Surrogate-model predictions

ML-DFT-HSE06 gives Ta on B's site next to Zn on B's site in h-BN in P63/mmc (remark: shallow levels aren't counted) a (0/+1) level relative to the valence band maximum of 3.13 eV.

surrogate DFT-HSE06 gives the Te_N-Sn_Al associate in w-AlN (remark: shallow levels aren't counted) a (0/+2) level relative to the valence band maximum of 3.56 eV.

surrogate DFT-HSE06 predicts that the Sc_Hf-As_Hf associate in polar orthorhombic HfO2 in Pca2_1, no. 29 (remark: shallow levels aren't counted) has a (−4/−2) level relative to the valence band maximum of 4.99 eV.

ML-estimated DFT-HSE06 gives B on Hf's site next to Ga on Hf's site in HfZrO4 in Pc (an ordered alloy) (remark: shallow levels aren't counted) a (−4/−2) level relative to the valence band maximum of 5.25 eV.

ML-predicted DFT-HSE06 predicts that Mg on C's site next to interstitial Mn in C in Fd-3m (remark: shallow levels aren't counted) has a (−1/0) level relative to the valence band maximum of 3.64 eV.

ML-DFT-HSE06 gives Sn on Si's site next to a vacancy of Si in beta-Si3N4 in P63/m (remark: shallow levels aren't counted) a (−2/−1) level relative to the valence band maximum of 1.76 eV.

ML-predicted DFT-HSE06 predicts that the Cu_i-Ti_Ge associate in rutile GeO2 (remark: shallow levels aren't counted) has a (0/+1) level relative to the valence band maximum of 3.67 eV.

ML-DFT-HSE06 predicts that the Ti_Al-Ga_Al associate in zinc-blende AlAs in F-43m, no. 216 (remark: shallow levels aren't counted) has a (0/+1) level relative to the valence band maximum of 1.02 eV.